Compound & Method & Remark & Ideal work of separation [J/m²] \\
\hline
SrTl (110) on top of Mo (100), coincidence cell 2 & ML-r2SCAN+rVV10 & this method failed a lab check & 2.2 \\
P-6m2 WC(11-20) on Pm-3m Rb3AuO(110) & ML-r2SCAN+rVV10 & this method failed a lab check & 1.1 \\
Im-3m W(111) on P42/mnm MgF2(100) & ML-r2SCAN+rVV10 & this method failed a lab check & 0.8 \\
Ti$_2$O$_3$ (01$\bar{1}$2) on top of Li$_3$Sb (111) & ML-r2SCAN+rVV10 & this method failed a lab check & 1.2 \\